Estimated by a model fitted to DFT

MgGa$_{2}$O$_{4}$(001) covered by Ce(111) | ML-estimated r2SCAN+rVV10 (remark: this method failed a lab check: a work of adhesion's change between two substrates) | interfacial work of separation 1.56 J/m^2
C2/m Ni3Sn4(001) on C2 Ni5Ge3(100) | ML-estimated r2SCAN+rVV10 | interfacial work of separation 2.65 J/m^2
cubic Co$_{2}$MnGa(100)/cubic SnF$_{3}$(100) interface | ML-estimated r2SCAN+rVV10 (remark: this method failed a lab check: work of separation) | interfacial work of separation 1.3 J/m^2
monoclinic TaSb$_{2}$(10$\bar{1}$)/wurtzite-stannite Cu$_{2}$CdSiS$_{4}$(010) interface | ML-estimated r2SCAN+rVV10 (remark: this method failed a lab check: work of separation) | interfacial work of separation 0.4 J/m^2
P63/mmc WB2(0001) on P-3m1 Li2CeN2(0001) | ML-estimated r2SCAN+rVV10 (remark: this method failed a lab check: work of separation) | interfacial work of separation 1.25 J/m^2
orthorhombic Mg$_{2}$SiO$_{4}$(101)/monoclinic YNbO$_{4}$(010) interface | ML-estimated r2SCAN+rVV10 | interfacial work of separation 0.99 J/m^2
orthorhombic NbB(001)/orthorhombic CaAg(010) interface | ML-estimated r2SCAN+rVV10 | interfacial work of separation 1.93 J/m^2
delafossite PtCoO$_{2}$(0001)/hexagonal Cd(0001) interface | ML-estimated r2SCAN+rVV10 | interfacial work of separation 3.63 J/m^2
cubic YSb(100)/orthorhombic CsCuO(100) interface | ML-estimated r2SCAN+rVV10 (remark: this method failed a lab check: work of separation) | interfacial work of separation 0.93 J/m^2
tetragonal TiAlN$_{2}$(001) [rock salt (100)]/tetragonal ZrAl$_{3}$(001) interface | ML-estimated r2SCAN+rVV10 | interfacial work of separation 3.33 J/m^2
fcc Cu(110)/hexagonal CaAgAs(10$\bar{1}$0) interface | ML-estimated r2SCAN+rVV10 (remark: this method failed a lab check: work of separation) | interfacial work of separation 2.31 J/m^2
cubic Ir(110)/cubic TiIr$_{3}$(111) interface | ML-estimated r2SCAN+rVV10 | interfacial work of separation 5.27 J/m^2
hexagonal Zr(0001)/cubic V$_{3}$Si(100) interface | ML-estimated r2SCAN+rVV10 | interfacial work of separation 4.12 J/m^2
orthorhombic RuB$_{2}$(110)/half-Heusler NdPdBi(110) interface | ML-estimated r2SCAN+rVV10 (remark: this method failed a lab check: work of separation) | interfacial work of separation 2.32 J/m^2
Sc-terminated ScB$_{2}$(0001) covered by Be(0001) | ML-estimated r2SCAN+rVV10 (remark: this method has passed no lab check, and failed one on pairs that react) | interfacial work of separation 3.23 J/m^2
bcc Cr(111)/trigonal MgI$_{2}$(0001) interface | ML-estimated r2SCAN+rVV10 (remark: this method failed a lab check: work of separation) | interfacial work of separation 0.44 J/m^2
BeO(10$\bar{1}$0) covered by AgMg(110) | ML-estimated r2SCAN+rVV10 (remark: this method failed a lab check: a work of adhesion's change between two substrates) | interfacial work of separation 0.95 J/m^2
L12 ThRh$_{3}$(110)/hexagonal Sc$_{5}$Ge$_{3}$(10$\bar{1}$1) interface | ML-estimated r2SCAN+rVV10 | interfacial work of separation 4.23 J/m^2
γ-Ni(100)/cubic MgPd(110) interface | ML-estimated r2SCAN+rVV10 | interfacial work of separation 3.24 J/m^2
hexagonal WC(10$\bar{1}$1)/hexagonal AuSn(0001) interface | ML-estimated r2SCAN+rVV10 | interfacial work of separation 2.96 J/m^2
hexagonal MnAs(10$\bar{1}$0)/MgCu2-type HfMo$_{2}$(100) interface | ML-estimated r2SCAN+rVV10 | interfacial work of separation 3.14 J/m^2
rhombohedral B$_{6}$As(10$\bar{1}$1)/cubic ZnTe(110) interface | ML-estimated r2SCAN+rVV10 | interfacial work of separation 1.45 J/m^2
rhombohedral CaPdF$_{6}$(01$\bar{1}$2)/rhombohedral SrCN$_{2}$(01$\bar{1}$2) interface | ML-estimated r2SCAN+rVV10 | interfacial work of separation 0.81 J/m^2
Fm-3m LaSb(100) on F-43m HfPdSn(100) | ML-estimated r2SCAN+rVV10 (remark: this method failed a lab check: work of separation) | interfacial work of separation 2.15 J/m^2
cubic ScAl$_{3}$(100)/rhombohedral Al$_{4}$C$_{3}$(0001) interface | ML-estimated r2SCAN+rVV10 (remark: this method failed a lab check: work of separation) | interfacial work of separation 1.22 J/m^2
hexagonal NiSb(10$\bar{1}$0)/cubic LaS(100) interface | ML-estimated r2SCAN+rVV10 | interfacial work of separation 1.29 J/m^2
Fm-3m YH2(111) on Pnnm PtO2(100) | ML-estimated r2SCAN+rVV10 (remark: this method failed a lab check: work of separation) | interfacial work of separation 4.81 J/m^2
B32 LiGa(110)/chalcopyrite CuInTe$_{2}$(001) interface | ML-estimated r2SCAN+rVV10 (remark: this method failed a lab check: work of separation) | interfacial work of separation 1.24 J/m^2
MoO$_{2}$(100) covered by V(110) | ML-estimated r2SCAN+rVV10 (remark: this method has passed no lab check, and failed one on pairs that react) | interfacial work of separation 3.95 J/m^2
NaCl-type PaAs(100)/rhombohedral PdCoO$_{2}$(01$\bar{1}$2) interface | ML-estimated r2SCAN+rVV10 | interfacial work of separation 2.73 J/m^2
tetragonal NbAs(103)/monoclinic TiS$_{3}$(001) interface | ML-estimated r2SCAN+rVV10 (remark: this method failed a lab check: work of separation) | interfacial work of separation 0.76 J/m^2
tetragonal Ta$_{5}$Si$_{3}$(110)/cubic Rb$_{2}$PbCl$_{6}$(110) interface | ML-estimated r2SCAN+rVV10 (remark: this method failed a lab check: work of separation) | interfacial work of separation 2.31 J/m^2